Rough figures, taken from calculations and perturbed at random.

Based on approximate HSE06 hybrid DFT, the pair binding energy (neutral defects, energy released on pairing) for a pair made of a Si atom occupying a Ga lattice site and a H interstitial in wurtzite GaN is estimated at about 0.95 eV.
Result for a pair made of a N atom occupying an O lattice site and a Sn vacancy defect in α-SnO (No. 129), approximate HSE06 hybrid DFT level, pair binding energy (neutral defects, energy released on pairing): about -0.9 eV.
Turning to Be on Ga's site next to F on N's site in wurtzite GaN (P63mc), the approximate HSE06 hybrid DFT pair binding energy (neutral defects, energy released on pairing) amounts to 4.00 eV.
The approximate HSE06 hybrid DFT prediction for the pair binding energy (neutral defects, energy released on pairing) of a pair made of a Ga antisite on the Zn site and a Ga antisite on the Zn site in InGaZnO<sub>4</sub> (No. 10, ordered arrangement of the alloy atoms) is -0.93 eV.
The approximate HSE06 hybrid DFT prediction for the pair binding energy (neutral defects, energy released on pairing) of a pair made of a S atom occupying a N lattice site and a S atom occupying a N lattice site in hexagonal GaN is about -0.7 eV.
For a pair made of an Al atom occupying a Zn lattice site and a Sn atom occupying an In lattice site in InGaZnO<sub>4</sub> (No. 10, ordered arrangement of the alloy atoms), the pair binding energy (neutral defects, energy released on pairing) expected from approximate HSE06 hybrid DFT is about -0.7 eV.
Method: approximate HSE06 hybrid DFT; property: pair binding energy (neutral defects, energy released on pairing); structure: N on Si's site next to a vacancy of Si in diamond cubic Si (Fd-3m); value: 2.64 eV.
The approximate HSE06 hybrid DFT pair binding energy (neutral defects, energy released on pairing) for Nb on Sn's site next to Sb on Sn's site in rutile SnO2 (P42/mnm) is 0.2 eV.
The pair binding energy (neutral defects, energy released on pairing) for a pair made of a Mo atom occupying an In lattice site and an O interstitial in bixbyite In<sub>2</sub>O<sub>3</sub>, according to approximate HSE06 hybrid DFT, is 2.23 eV.
The short answer is that the approximate HSE06 hybrid DFT pair binding energy (neutral defects, energy released on pairing) for a pair made of a Li atom occupying a Zn lattice site and a Se vacancy defect in cubic ZnSe is about 2.07 eV.
The table lists the approximate HSE06 hybrid DFT pair binding energy (neutral defects, energy released on pairing) for a pair made of a Mg atom occupying a Zr lattice site and a N atom occupying an O lattice site in monoclinic ZrO<sub>2</sub> as 2.79 eV.
Our approximate HSE06 hybrid DFT estimate of the pair binding energy (neutral defects, energy released on pairing) for a pair made of a F atom occupying an O lattice site and a H interstitial in quartz-type GeO<sub>2</sub> is about 2.7 eV.
In the case of a pair made of a Fe atom occupying a Ga lattice site and a Si atom occupying a Ga lattice site in beta-Ga<sub>2</sub>O<sub>3</sub>, the pair binding energy (neutral defects, energy released on pairing) from approximate HSE06 hybrid DFT is about 0.67 eV.
The approximate HSE06 hybrid DFT value of the pair binding energy (neutral defects, energy released on pairing) for Hf on Al's site next to O on N's site in wurtzite AlN (P63mc) is about 1.99 eV.
Going by approximate HSE06 hybrid DFT, the pair binding energy (neutral defects, energy released on pairing) for a pair made of a W atom occupying an In lattice site and a Zn antisite on the Ga site in InGaZnO<sub>4</sub> (No. 10, ordered arrangement of the alloy atoms) should be 2.59 eV.
The value we adopt for the approximate HSE06 hybrid DFT pair binding energy (neutral defects, energy released on pairing) of a pair made of a Si atom occupying a B lattice site and a H interstitial in h-BN is about 3.8 eV.
The pair binding energy (neutral defects, energy released on pairing) that approximate HSE06 hybrid DFT assigns to F on O's site next to a vacancy of O in rutile GeO2 (P42/mnm) is 0.68 eV.
The short answer is that the approximate HSE06 hybrid DFT pair binding energy (neutral defects, energy released on pairing) for Na on Mg's site next to Sc on Mg's site in MgO (Fm-3m) is about 6.24 eV.
